Machine-learning estimates, not calculations

When Fd-3m LuIr2(111) on Cmcm ZrSi(010) is calculated with ML-predicted r2SCAN+rVV10, the work of separation (WoS) is 4.18 J m⁻².

We ran ML-predicted r2SCAN+rVV10 on P63/mmc Ru(0001) on P63/mmc MnSb(10-10) and found that its work of separation (WoS) is 2.95 J m⁻².

When Fd-3m MgCu2(110) on Pnma ScAlO3(100) is calculated with ML-predicted r2SCAN+rVV10 (remark: this method failed a lab check: work of separation), the work of separation (WoS) is 1.68 J m⁻².

When tetragonal WSi$_2$(101) on top of hexagonal Nb$_3$Se$_4$(10-10) is calculated with ML-predicted r2SCAN+rVV10, the work of separation (WoS) is 1.59 J m⁻².

When D022 NbGa$_3$(101) on top of β-WP$_2$(010) is calculated with ML-predicted r2SCAN+rVV10, the work of separation (WoS) is 2.75 J m⁻².

When Fm-3m ThN(100) on Fm-3m CoSi2(110) is calculated with ML-predicted r2SCAN+rVV10, the work of separation (WoS) is 2.7 J m⁻².

When P42/mnm IrO2(101) on Im-3m W(110) is calculated with ML-predicted r2SCAN+rVV10, the work of separation (WoS) is 4.88 J m⁻².

We ran ML-predicted r2SCAN+rVV10 on Fd-3m CoAl2O4(100) on Pnnm FeAs2(010) and found that its work of separation (WoS) is 1.15 J m⁻².

When cubic Nb$_3$Al$_2$C(110) on top of AlB2-type YSi$_2$(11-20) is calculated with ML-predicted r2SCAN+rVV10, the work of separation (WoS) is 2.68 J m⁻².

When D03 LaMg$_3$(100) on top of α-Bi$_2$Ti$_4$O$_{11}$(100) is calculated with ML-predicted r2SCAN+rVV10 (remark: this method failed a lab check: work of separation), the work of separation (WoS) is 2.08 J m⁻².

When orthorhombic AlO$_2$H(100) on top of tetragonal BaZrN$_2$(001) is calculated with ML-predicted r2SCAN+rVV10, the work of separation (WoS) is 0.7 J m⁻².

When orthorhombic RuB$_2$(100) on top of fcc Pd(110) is calculated with ML-predicted r2SCAN+rVV10, the work of separation (WoS) is 4.33 J m⁻².